Compound  Space group  Theory  Remark  Result
Cu6Er6Ge3S11O18  Pnma, no. 62  ML-r2SCAN + SOC  -  conduction band spin splitting parameter α_c 0.0000 eV Å
orthorhombic NdScO3(001) covered by cubic ZrO2(110)  -  ML-r2SCAN+rVV10  -  minimum distance across the interface d_min 2.03 Å
Al8CaSr3  R3m, no. 160  ML-r2SCAN meta-GGA  -  mean imaginary part of the interband dielectric function from 800 to 2500 nm 32.0
BeAl2O4(101) with a Co(0001) overlayer  -  ML-r2SCAN+rVV10  this method failed a lab check  W_adh (upper limit 2 × metal surface energy) 1.42 J m-2
P63mc MoN(10-10) on I-4 ZnAl2Se4(001)  -  ML-r2SCAN+rVV10 with HSE06 band edges  this method failed a lab check  p-type Schottky barrier 1.75 eV
ZrTeO3  Pnma  ML-r2SCAN meta-GGA  -  compressional wave velocity 5.53 km s⁻¹
AgAl(CO3)2  C2/c  ML-r2SCAN meta-GGA  -  F_vib including zero-point energy at 1000 K -140 meV atom⁻¹
PtBiO4  P-1, no. 2  ML-r2SCAN meta-GGA  -  −ε_1/ε_2 at 633 nm 0.01